Output of a DFT surrogate for materials that may not exist.

ML-DFT (r2SCAN) run on SrCaCuO3 (C2/m) finished: shear modulus = 66 GPa
ML-DFT (r2SCAN) run on Rb2CaThO4 (P2/m) finished: mean electron mass = 0.64 electron masses
ML-r2SCAN+rVV10 with HSE06 band edges run on CdC4N2H4Cl2 (C2/m), Se on Cl's site (remark: further charges may be stable) finished: transition level above valence band (+1/0) = 1.54 eV
ML-DFT (r2SCAN) run on YRh4Pd (F-43m) finished: plasma frequency = 4.75 eV
ML-DFT (r2SCAN) run on BaMnSc2S5 (Pnnm) finished: hole mass = 5.6 m_e
ML-DFT (r2SCAN) run on MoB/O-terminated diamond(100) metal-semiconductor junction finished: interface energy = -0.93 J/m²
ML-DFT (r2SCAN) run on MnCo2ZnC (P4/mmm) finished: plasma frequency = 2.99 eV
ML-r2SCAN with HSE06's shift run on Si0.63Ti0.25Ge0.12O2 glass (remark: a learned potential made the glass; this method failed a lab check) finished: estimated Tauc gap = 4.89 eV
ML-r2SCAN+rVV10 run on Ta0.47Nb0.42Hf0.11O2.445 glass (remark: a learned potential made the glass) finished: density = 6.15 g/cm³
ML-DFT (r2SCAN) run on La2Ir3CuSi4 (P-4m2) finished: shear modulus = 51 GPa
ML-DFT (r2SCAN) run on (100)-oriented Mg2Zn18Hg15Te3S32 surface (P2_1), from the bulk band edges finished: ionization potential = 5.77 eV
ML-DFT (r2SCAN) run on crystalline BeWN2/SiO2 (remark: a learned potential made the glass; this method failed a lab check) finished: effective work function = 4.17 eV
ML-DFT (r2SCAN) run on Ba2GaNbO6 (Fm-3m), 300 K finished: isotopically pure lattice thermal conductivity = 7.4 W/(m K)
ML-DFT (r2SCAN) run on MgHg2ZnTe4 (I-42m) finished: mean lattice thermal conductivity with one isotope of each element at 300 K by the Boltzmann equation in r2SCAN = 1.06 W/(m K)
ML-r2SCAN+rVV10 with HSE06 band edges run on ML MoSSe (Se side down)/TiS2 interface (remark: this method failed a lab check) finished: electron barrier = 1.81 eV
ML-r2SCAN with HSE06's shift run on As62Li8Se30 glass (remark: a learned potential made the glass; this method failed a lab check) finished: estimated Tauc gap = 1.18 eV